Every entry in this file is a machine-learned estimate of what the listed functional would return, not a calculated or measured result. Some random noise has been added.

Our ML-r2SCAN estimate of the segregation energy (energy change on moving the dopant from inside the semiconductor to its most stable interface site) for a single As atom replacing Ge at an interface site in the TaNi2 (relaxed from COD 1522278)/Ge(111) stack (remark: an idealized interface) is -1.2 eV.
ML-r2SCAN puts the segregation energy for the H_i defect at the buried interface of amorphous Sc2O3-covered Si3Ge(001) (remark: an idealized interface; a learned potential made the glass) at -0.5 eV.
Turning to substitutional As on the Si site sitting between the Ni3Sn4 (relaxed from COD 2106093) film and the Si(111) surface (remark: an idealized interface), the ML-r2SCAN segregation energy (best interface site versus semiconductor bulk, negative values favour pile-up) amounts to -0.6 eV.
The ML-r2SCAN interface segregation energy (lowest-energy interface site minus semiconductor bulk site) for the RuO2 (rutile type)/Si(001) interface with the Sc_i defect (remark: an idealized interface) is -3.7 eV.
The segregation energy obtained with ML-r2SCAN for the La/Si(111) interface with a single Mn interstitial (remark: an idealized interface) is -1.44 eV.
The ML-r2SCAN best-site segregation energy for the Nb_i defect at the interface between amorphous Al2Hf2O7 and Si(001) (remark: an idealized interface; a learned potential made the glass) is 0.86 eV.
For a single W interstitial in the interfacial region of Re (hcp)/Si(111) (remark: an idealized interface), we find the ML-r2SCAN interface segregation energy to be about -2.2 eV.
The ML-r2SCAN prediction for the interfacial dopant segregation energy of B on a host lattice site at the interface that Si(111) forms with Al (remark: an idealized interface) is -0.4 eV.
Density functional theory with ML-r2SCAN puts the interface segregation energy for As at a site normally held by Si at the plane of contact between YGe (CrB type) and Si(001) (remark: an idealized interface) at -0.9 eV.
ML-r2SCAN puts the minimum segregation energy (interface minus semiconductor interior, at the most favourable site) for an interstitial Ti atom at the Si(001) face beneath a layer of W (bcc) (remark: an idealized interface) at -2.12 eV.
Result for one P atom in place of a host Si atom at the interface between EuSi2 and Si(110) (remark: an idealized interface), ML-r2SCAN level, interface segregation energy (lowest-energy interface site minus semiconductor bulk site): about -1.9 eV.
For reference, the ML-r2SCAN segregation energy (dopant energy at the best interface site minus that inside the semiconductor) for the Zn-on-Si substitution at the interface that Si(111) forms with ReSi (remark: an idealized interface) is -1.6 eV.
For a single Ti interstitial at the buried interface of PtGe (MnP type)-covered Si(001) (remark: an idealized interface), ML-r2SCAN gives the interfacial segregation energy (energy at the preferred interface site, taking the semiconductor interior as zero) as about -2.0 eV.
The best-site segregation energy that ML-r2SCAN assigns to an interstitial B atom located at the Si(111)/Pd2Ge (Fe2P type) boundary (remark: an idealized interface) is -2.38 eV.
When substitutional Zn at an interface site in the TiPt3/Si(001) stack (remark: an idealized interface) is treated with ML-r2SCAN, the interfacial segregation energy is -1.6 eV.
